Estimated by a model fitted to DFT

* hexagonal Ru(10$\bar{1}$0)/hexagonal Sm(0001) interface: estimated r2SCAN+rVV10 work per unit area to separate the interface into two free surfaces 4.13 J m⁻²
* chalcopyrite CuInTe$_2$(110)/tetragonal GeO$_2$(110) interface: estimated r2SCAN+rVV10 work per unit area to separate the interface into two free surfaces 0.76 J m⁻²
* K(110)/rock salt-structured TaC(110): estimated r2SCAN+rVV10 (remark: this method has passed no lab check, and failed one on pairs that react) reversible work per unit area to separate the interface into two free surfaces 1.33 J m⁻²
* P213 CoSi(100) on F-43m HfPdSn(100): estimated r2SCAN+rVV10 (remark: this method failed a lab check: work of separation) work per unit area to separate the interface into two free surfaces 3.07 J m⁻²
* cubic ZrMo$_2$(110)/cubic KCl(110) interface: estimated r2SCAN+rVV10 (remark: this method failed a lab check: work of separation) work per unit area to separate the interface into two free surfaces 0.79 J m⁻²
* cubic MgAg(100)/hexagonal NbN(10$\bar{1}$0) interface: estimated r2SCAN+rVV10 work per unit area to separate the interface into two free surfaces 2.23 J m⁻²
* P-62m TaN(10-11) on I41md NbAs(103): estimated r2SCAN+rVV10 work per unit area to separate the interface into two free surfaces 2.09 J m⁻²
* Ir(001) on PdSi(011) (MnP structure): estimated r2SCAN+rVV10 (remark: this method has passed no lab check, and failed one on pairs that react) reversible work per unit area to separate the interface into two free surfaces 4.43 J m⁻²